Q: What does ML-r2SCAN+rVV10 give for monoclinic Ga6 Nb2 Pt1 (C2/m)?
A: The universal anisotropy index is 0.46.

Task: estimate the ML-DFT-r2SCAN result for a neutral Cu monovacancy (V_{Cu}) in orthorhombic Cu2 Ga1 Pd4 Si5 (Pmc2_1).
Answer: change of the net moment by a vacancy 0.004 μB